Estimates, from a fitted model

For each compound: ML-estimated c-axis lattice constant [ångströms]; ML-estimated Debye temperature [K]; ML-estimated formation energy [eV/atom]; ML-estimated shear modulus μ [GPa]
Sr2Ge3O8 [R-3m, rhombohedral] is 13.4, 479, -2.47, 62
BaSnAu [P6_3/mmc, hexagonal] is 9.2, 178, -0.72, 21
HoZrSn [I4/mmm, tetragonal] is 10.3, 250, -0.70, 41
Gd2CuP12 [P4/nbm, tetragonal] is 7.9, 368, -0.55, 41
Hf5.52Re0.48BI12 [R-3, rhombohedral] is 13.5, 132, -0.94, 13
GaGeRe [P4/nmm, tetragonal] is 7.9, 439, -0.17, 130
ZrWH2O6 [R3] is 12.6, 351, -2.30, 31
YZnCu0.11P2Pt0.89 [P-3m1] is 8.7, 299, -1.01, 50
Gd6RhAs2 [P-62m, hexagonal] is 4.82, 198, -0.93, 30
LiFe4Cu2Si [I4/mcm, tetragonal] is 7.1, 400, -0.10, 65
SrLiPO4 [I4_1/acd, tetragonal] is 10.2, 485, -3.06, 40
TmFe2B2 [I4/mmm, tetragonal] is 8.9, 467, -0.47, 90
RbCu6Se4 [I4/mmm] is 8.9, 200, -0.38, 17
In0.39Fe3Sn1.61S2 [R-3m] is 16.1, 295, -0.36, 39
TiVGe3 [P6_3/mmc, hexagonal] is 7.0, 417, -0.41, 90
KYV8O8 [P4/mcc] is 8.2, 534, -2.24, 80
Ce2Fe2I [P63/mmc] is 12.0, 186, -0.60, 21
Zr6Fe0.75Ru0.25Sb2 [P-62m] is 3.52, 309, -0.65, 62
TiBe6Al6 [I4/mmm, tetragonal] is 11.8, 757, -0.17, 90
Au2CdFNaO6Zn2 [P-31c] is 11.7, 286, -1.18, 34
Ag1.9Nb4Co0.1O11 [R3c] is 14.9, 366, -2.40, 43
Ta0.4Fe0.6 [R-3m, rhombohedral] is 16.7, 384, -0.16, 100
Zr0.9Sc0.1O1.9174 [P4_2/nmc, tetragonal] is 7.6, 542, -3.80, 80
KIn [I41/acd] is 16.5, 165, -0.22, 8